Estimates for ideal, clean interfaces

| Compound | Method | Remark | Work of separation (WoS) [J/m^2] |
|---|---|---|---|
| P4/nmm ZrS(001)/Immm Li2PdO2(001) interface | estimated r2SCAN+rVV10 | this method failed a lab check: work of separation | 1.16 |
| P4/mmm Sr2Nb5O9(001)/P21/c ZrO2(111) interface | estimated r2SCAN+rVV10 | this method failed a lab check: work of separation | 1.33 |
| Cmcm ZrSi2(021)/P-3m1 Ti2O(10-10) interface | estimated r2SCAN+rVV10 | - | 3.94 |
| P6/mmm YSi2(11-20)/Pm-3n V3Ge(100) interface | estimated r2SCAN+rVV10 | - | 2.95 |
| P6/mmm ThNi2(0001)/F-43m BN(110) interface | estimated r2SCAN+rVV10 | this method failed a lab check: work of separation | 1.93 |
| Fd-3m MgIn2S4(100)/Fm-3m K2S(110) interface | estimated r2SCAN+rVV10 | - | 0.64 |
| P-62m TaN(11-20)/P63/mmc TaS2(0001) interface | estimated r2SCAN+rVV10 | - | 0.45 |
| Fm-3m Co2MnSn(100)/R-3c TeO3(10-11) interface | estimated r2SCAN+rVV10 | this method failed a lab check: work of separation | 4.45 |